# Approximate values from a learned model for materials that may not exist (not calculations)

Q: What does ML-HSE06 + SOC give for the interface of GaPSb (Sb content 50%) with Zn0.8125Mg0.1875S0.875Te0.125 on Si0.03125Ge0.96875(001) (remark: this method failed a lab check)?
A: The electron barrier from the first layer into the second is -0.18 eV.

Task: estimate the ML-r²SCAN result for PbHfO4 [P2/c].
Answer: shear modulus 64 GPa

Task: estimate the ML-r2SCAN+rVV10 with HSE06 band edges result for monolayer PtTe2 on CoSi2(111) (remark: this method failed a lab check).
Answer: electron barrier 0.87 eV

Task: estimate the ML-r2SCAN+rVV10 with HSE06 band edges result for Pt(111) on TiO2(101) (rutile structure).
Answer: electron barrier 0.93 eV

Q: What does ML-r²SCAN give for Hf3NiIr2ZnAl2 [Amm2, orthorhombic]?
A: The bulk modulus is 172 GPa.

Task: estimate the ML-r2SCAN+rVV10 with HSE06 band edges result for F-43m SiC(100) on Fm-3m CaF2(111).
Answer: valence offset (film less substrate) 5.23 eV

Task: estimate the ML-r²SCAN result for Y4Cu3AgPt8 [P-3m1, trigonal].
Answer: energy of formation -0.87 eV/atom

Q: What does ML-r²SCAN give for the (11-20) LiMoO3 surface [R3c, rhombohedral]?
A: The surface energy is 1.11 J/m2.

Task: estimate the ML-r2SCAN with HSE06 band edges result for a ScCu2Ga/GaAs(110) Schottky junction (remark: this method failed a lab check).
Answer: electron barrier 0.37 eV

Task: estimate the ML-r²SCAN result for K5Al2Cu5O8 [Pm, monoclinic].
Answer: bulk modulus 40.0 GPa

Task: estimate the ML-HSE06 + SOC result for the interface of In0.3125Ga0.6875As0.4375P0.125Sb0.4375 with AlGaSb (Al content 93.75%) on InAs(001) (remark: this method failed a lab check).
Answer: hole barrier from the first layer into the second 0.16 eV

Q: What does ML-r2SCAN+rVV10 give for orthorhombic Si2N2O(100) with a trigonal SnS2(0001) overlayer (remark: this method failed a lab check)?
A: The work of separation is 0.55 J/m².

Task: estimate the ML-r2SCAN+rVV10 result for Hf0.69Sr0.22Al0.09OxNy glass (N/(N+O) = 0.41) (remark: a learned potential made the glass).
Answer: density 8.01 g/cm³

Task: estimate the ML model of a learned potential result for Ge0.64Ta0.36OxNy glass (N/(N+O) = 0.39).
Answer: density 5.46 g/cm³

Task: estimate the ML-r2SCAN+rVV10 result for Ga26Te74 glass (remark: a learned potential made the glass).
Answer: formation energy -0.14 eV/atom

Task: estimate the ML-r2SCAN+rVV10 with HSE06 band edges result for Zr on Ga's site in In2GaF5 [C2/c] (in the growth that favours it most) (remark: further charges may be stable).
Answer: formation energy with Fermi level in mid gap 1.15 eV

Task: estimate the ML-r2SCAN+rVV10 with HSE06 band edges result for R-3m CuAlO2(01-12) on P-3m1 CaMg2As2(0001).
Answer: valence offset (film less substrate) -1.84 eV

Q: What does ML-HSE06 with spin-orbit coupling where it matters, over all directions give for Mg2Si2AsP3 [C2, monoclinic]?
A: The mean electron mass is 0.35 m_e.

Q: What does ML-r²SCAN give for Rb2BaSrB2O6 [P2_1/c, monoclinic]?
A: The estimated band gap is 4.08 eV.

Task: estimate the ML-r²SCAN result for Ca4SbO6 [R-3c].
Answer: bulk modulus 102 GPa

Q: What does ML-r²SCAN give for SrGa2O6 [Cc, monoclinic]?
A: The mean electron mass is 1.30 m_e.

Task: estimate the ML-r2SCAN+rVV10 result for amorphous C59Si34H7 at 2.365 g/cm³ (remark: a learned potential made the glass).
Answer: formation energy 0.41 eV/atom

Q: What does ML-r²SCAN give for Ru alloyed with La (T = 850 K)?
A: The free energy of segregation to grain boundaries is -1.58 eV.

Q: What does ML-r2SCAN+rVV10 give for Si0.51Hf0.49O2 glass (remark: a learned potential made the glass)?
A: The density is 5.47 g/cm³.